Machine-learning estimates, not calculations

1. monoclinic HfO2, Ni at an interstitial site complexed with Y at the Hf position: surrogate HSE06 complex binding energy ((Y_Hf-Ni_i)^{-1} from Y_Hf^{-1} + Ni_i^{0}, positive if bound) 0.23 eV
2. monoclinic ZrO2, native O interstitial complexed with C at the O position: surrogate HSE06 complex binding energy ((C_O-O_i)^{+4} from C_O^{+4} + O_i^{0}, positive if bound) 4.41 eV
3. diamond cubic Si, O at an interstitial site complexed with substitutional Y: estimated HSE06 complex binding energy (E_F = E_v + E_g/2, positive if bound) 0.65 eV
4. 4H-SiC, Mn at the Si position complexed with Mg at the Si position: ML-estimated HSE06 complex binding energy (neutral pair from neutral constituents, positive if bound) 1.07 eV
5. alpha-Al2O3 in R-3c, Mg at the Al position complexed with Li at the Al position: ML-HSE06 complex binding energy (p-type limit, E_F = E_v, positive if bound) 0.31 eV
6. α-quartz SiO2, B at the Si position complexed with Ag at the Si position: ML-predicted HSE06 complex binding energy ((Ag_Si-B_Si)^{0} from Ag_Si^{0} + B_Si^{0}, positive if bound) 1.63 eV
7. 2H-WS2 in P63/mmc, native W interstitial complexed with Mn at the W position: surrogate HSE06 complex binding energy ((Mn_W-W_i)^{+1} from Mn_W^{0} + W_i^{+1}, positive if bound) 1.68 eV
8. romarchite (SnO), Ga at the Sn position complexed with C at the O position: ML-predicted HSE06 complex binding energy ((C_O-Ga_Sn)^{-1} from C_O^{0} + Ga_Sn^{-1}, positive if bound) 0.26 eV
9. diamond (C), Be at an interstitial site complexed with substitutional S: surrogate HSE06 complex binding energy ((S_C-Be_i)^{+3} from S_C^{+2} + Be_i^{+1}, positive if bound) -2.27 eV
10. zincblende GaAs, Y at the Ga position complexed with Be at the Ga position: surrogate HSE06 complex binding energy (neutral pair from neutral constituents, positive if bound) 0.13 eV
11. alpha-quartz GeO2 in P3121, La at the Ge position complexed with C at the O position: surrogate HSE06 complex binding energy ((C_O-La_Ge)^{+2} from C_O^{+2} + La_Ge^{0}, positive if bound) 3.4 eV
12. wurtzite AlN in P63mc, vacancy of N next to a vacancy of N: estimated HSE06 complex binding energy (E_F = E_v + E_g/2, positive if bound) -0.35 eV
13. ZrHfO4 in Pc, native O interstitial complexed with Fe at the Hf position, ordered alloy structure: ML-predicted HSE06 complex binding energy ((Fe_Hf-O_i)^{0} from Fe_Hf^{0} + O_i^{0}, positive if bound) 0.56 eV
14. beta-Ga2O3, Li at an interstitial site complexed with a vacant O site: estimated HSE06 complex binding energy ((Va_O-Li_i)^{+1} from Va_O^{0} + Li_i^{+1}, positive if bound) 0.17 eV
15. wurtzite GaN in P63mc, interstitial H next to interstitial Mn: ML-predicted HSE06 complex binding energy ((H_i-Mn_i)^{0} from H_i^{+1} + Mn_i^{0} + e⁻, positive if bound) 1.34 eV
16. zincblende InP in F-43m, Sn at the In position complexed with Ga at the In position: surrogate HSE06 complex binding energy (neutral pair from neutral constituents, positive if bound) 0 eV
17. h-BN, Sn at the B position complexed with Sn at the B position: ML-estimated HSE06 complex binding energy ((Sn_B-Sn_B)^{0} from Sn_B^{-1} + Sn_B^{+1}, positive if bound) 1.26 eV
18. bixbyite In2O3 in Ia-3, F at an interstitial site complexed with As at the In position: ML-estimated HSE06 complex binding energy ((As_In-F_i)^{+2} from As_In^{+2} + F_i^{0}, positive if bound) 0.33 eV
19. InGaZnO4 in P2/m, K on Ga's site next to Li on Zn's site, an ordered alloy: ML-predicted HSE06 complex binding energy (neutral pair from neutral constituents, positive if bound) 0.97 eV
20. B4 ZnO, H at an interstitial site complexed with Br at the O position: ML-HSE06 complex binding energy ((Br_O-H_i)^{+2} from Br_O^{+1} + H_i^{+1}, positive if bound) -0.5 eV